Estimates, from a fitted model

compound | ML-estimated enthalpy of formation from the elements [eV per atom]
Ca5P3 (space group P63/mcm, hexagonal) is -1.23
Ge5Ir3 is -0.36
BaTiN2 is -1.48
Sr3Ho2O6 is -3.46
O5SZn2 is -1.74
Rb2NaLaCl6 is -2.44
ZrAlCl7 is -1.98